Surrogate-model predictions for possibly hypothetical materials.

ML-r2SCAN+rVV10 run on Ba3N [P63/mcm] finished: bulk/shear modulus ratio = 2.38
ML-r²SCAN run on Cs2U3O8(TeO3)2 [P-1] finished: bulk/shear modulus ratio = 1.63
ML-r²SCAN run on Ti₈In₄C₅O [Immm, No. 71] finished: bulk/shear modulus ratio = 1.50
ML-r²SCAN run on intermetallic PtCu₂Ag₆ [Immm, No. 71] finished: bulk/shear modulus ratio = 3.55
ML-r²SCAN run on intermetallic LiLaTl [P6̄m2, No. 187] finished: bulk/shear modulus ratio = 1.54
ML-r²SCAN run on intermetallic BaPt₆Cu [Fm3̄m, No. 225] finished: bulk/shear modulus ratio = 3.29
ML-r²SCAN run on intermetallic Ni₆Ir [R3̄m, No. 166] finished: bulk/shear modulus ratio = 2.15
ML-r²SCAN run on Hf₂Ti₄C₃S₃ [Cmcm, No. 63] finished: bulk/shear modulus ratio = 1.43
ML-r2SCAN+rVV10 run on SrCa2P2 [P-3m1] finished: bulk/shear modulus ratio = 1.72
ML-r²SCAN run on Sr3Cu6Bi2Ga [P-3m1] finished: bulk/shear modulus ratio = 2.18
ML-r²SCAN run on SmAsS [Pnma] finished: bulk/shear modulus ratio = 1.49
ML-r²SCAN run on intermetallic TiRuCuZn [Pmmm, No. 47] finished: bulk/shear modulus ratio = 2.86
ML-r²SCAN run on CuAu4V2 [R-3m] finished: bulk/shear modulus ratio = 4.21
ML-r²SCAN run on intermetallic La₂RhAl₃ [P6₃/mmc, No. 194] finished: bulk/shear modulus ratio = 1.93
ML-r²SCAN run on LaV3O9 [Pnma] finished: bulk/shear modulus ratio = 2.21
ML-r²SCAN run on AlHf₄Se₈ (aluminum hafnium selenide) [F4̄3m, No. 216] finished: bulk/shear modulus ratio = 2.17
ML-r²SCAN run on LaPtMg₄Ge₂ (lanthanum platinum magnesium germanide) [R3̄m, No. 166] finished: bulk/shear modulus ratio = 1.61
ML-r²SCAN run on intermetallic Ca₂Au₇In [P4̄m2, No. 115] finished: bulk/shear modulus ratio = 7.19
ML-r²SCAN run on Li2NiO2 [C2/c] finished: bulk/shear modulus ratio = 1.98
ML-r2SCAN+rVV10 run on Sr₃ZnAs₂ (strontium zinc arsenide) [P6̄2m, No. 189] finished: bulk/shear modulus ratio = 1.56
ML-r²SCAN run on intermetallic Co₃Zn₅ [Cmmm, No. 65] finished: bulk/shear modulus ratio = 2.38
ML-r²SCAN run on La₄Hf₅Ga₂C₅N₅ [I4̄2m, No. 121] finished: bulk/shear modulus ratio = 1.48
ML-r²SCAN run on Sm₂TmTi₄Si₃ (samarium thulium titanium silicide) [I4/mmm, No. 139] finished: bulk/shear modulus ratio = 1.68
ML-r2SCAN+rVV10 run on Ba₂ScGaSe₅ (barium scandium gallium selenide) [Cmc2₁, No. 36] finished: bulk/shear modulus ratio = 1.85
ML-r²SCAN run on intermetallic LaMn₆Bi₄ [P6̄m2, No. 187] finished: bulk/shear modulus ratio = 2.22
ML-r2SCAN+U run on WV2O6 [P-31m] finished: bulk/shear modulus ratio = 1.99
ML-r²SCAN run on intermetallic Mn₄Cr₃Ir₈Ru₉ [P4/mmm, No. 123] finished: bulk/shear modulus ratio = 1.61
ML-r²SCAN run on intermetallic BaCo₄Al [P6̄m2, No. 187] finished: bulk/shear modulus ratio = 2.67
ML-r²SCAN run on intermetallic Nb₃In₇ [Im3̄m, No. 229] finished: bulk/shear modulus ratio = 2.07
ML-r2SCAN+U run on CaPdBr(PBr₄) [C2/c, No. 15] finished: bulk/shear modulus ratio = 2.85
ML-r2SCAN+rVV10 run on N₂SPt₂ [C2/m, No. 12] finished: bulk/shear modulus ratio = 2.25
ML-r²SCAN run on AgPt₂Se₃ (silver platinum selenide) [P3̄m1, No. 164] finished: bulk/shear modulus ratio = 2.75